Estimates only: a machine-learned model predicted what each named method would give, and no value below is a calculation or measurement. Some random noise has been added.

For Cu2O in which the V_Cu defect has captured interstitial C, the neutral complex binding energy at the ML-HSE06 level of theory is 2.3 eV.
For the Ca(111)/TiN(110) (rock salt structure) boundary decorated with 4.0e14 atoms/cm² of F (remark: this method has passed no lab check, and failed one on pairs that react), we find the ML-r2SCAN+rVV10 work of adhesion (energy per area to part the interface into relaxed surfaces, leaving the impurity where the energy is lower) to be about 2.42 J/m².
With the ML-r2SCAN+rVV10 functional, the work of separation (relaxed, with the impurity staying on whichever surface gives the lower energy) for the interface between Mg(0001) and Ti-ended Ti2GaC(0001) (211 MAX structure) containing N at an areal density of 8.8 nm^-2 (remark: this method has passed no lab check, and failed one on pairs that react) works out to about 3.5 J/m2.
With ML-HSE06, the pair binding energy (neutral charge states, negative if unbound) for Zn substituting for Si immediately neighbouring Zn on the Si sublattice in SiGe, ordered as zinc blende (the real alloy is random) is about 0.6 eV.
System: Li substituting for W next to the Cu interstitial in WSe2 (P63/mmc); functional: ML-HSE06; association energy (energy released on pairing, with all species neutral): 1.5 eV.
The ML-r2SCAN value of the best-site segregation energy for Sn at a site normally held by Ge at the buried interface of Sr5Ge3-covered Ge(110) (remark: an idealized interface) is -0.6 eV.
For a vacancy decorated with two Bi and two P on adjacent substitutional sites in germanium (remark: all defects neutral), the cumulative binding energy at the ML-HSE06 level of theory is 6.2 eV.
Density functional theory with ML-HSE06 puts the binding energy (drop in energy from two distant neutral defects to one neutral pair) for a defect pair in SiGe (F-43m) with the Cu-on-Si substitution next to Se occupying one Si site at 1.68 eV.
The short answer is that the ML-r2SCAN+rVV10 separation energy per unit area (after relaxation, impurity kept on the side that minimizes the energy) for a layer of Au(111) on a substrate of Sc2O3(110) (bixbyite structure) with Cl at a coverage of 1/3 ML sandwiched between them (remark: this method failed a lab check: a work of adhesion's change between two substrates) is about 0.62 J/m².
Density functional theory with ML-HSE06 puts the neutral-pair binding energy for GaP with one S atom in an interstitial position sitting right next to the Al interstitial at 2.26 eV.
Q: What is the ML-r2SCAN energy of segregation (dopant at the optimal interface site minus dopant in the semiconductor) for the In-on-Ge substitution at the CuSe2 (relaxed from COD 4105298)/Ge(111) interface (remark: an idealized interface)? A: -0.7 eV.
As for the vacancy-dopant cluster Se2Te2V in germanium, the vacancy-dopant cluster binding energy (amount by which the neutral cluster lies below all its isolated neutral parts) with ML-HSE06 comes out at 8.72 eV.
The table lists the ML-r2SCAN interface segregation energy for As substituting for Si in the interfacial region of amorphous SiO1.22N0.52/Si(001) (remark: an idealized interface; a learned potential made the glass) as -0.5 eV.
Modelling the Sn(100)/ε-TaN-type TaN(10-11) stack with 5.4 atoms/nm² of Cl between the layers (remark: this method has passed no lab check, and failed one on pairs that react) with ML-r2SCAN+rVV10, one finds that the work of separation (relaxed separated slabs minus the joined interface, per unit area, with the impurity on its preferred side) is about 0.4 J/m².
